Surrogate-model predictions for possibly hypothetical materials

Q: What does ML-r2SCANh give for SSe2Zn3 (P21, No. 4)?
A: The static dielectric constant is 8.9.

Q: What does ML-r²SCAN give for Cu4O24TcV6W (P21/c, No. 14)?
A: The static dielectric constant is 14.1.

Task: estimate the ML-r2SCAN and r2SCAN+rVV10 result for calcium molybdate (I41/amd, No. 141).
Answer: static dielectric constant 8.0

Task: estimate the ML-r²SCAN result for cadmium germanium nitride (Pna21, No. 33).
Answer: static dielectric constant 11.3

Task: estimate the ML-r²SCAN result for lanthanum oxysulfide (P21/c, No. 14).
Answer: static dielectric constant 18.5

Q: What does ML-r²SCAN give for ZrSn2O6 (zirconium tin oxide) (P42/mnm, No. 136)?
A: The static dielectric constant is 15.5.

Task: estimate the ML-r2SCANh result for Rb2RaTi10O22 (rubidium radium titanium oxide) (Cm, No. 8).
Answer: static dielectric constant 31.6

Task: estimate the ML-r2SCAN and r2SCAN+rVV10 result for B22P3S3Se (P-3m1, No. 164).
Answer: static dielectric constant 6.53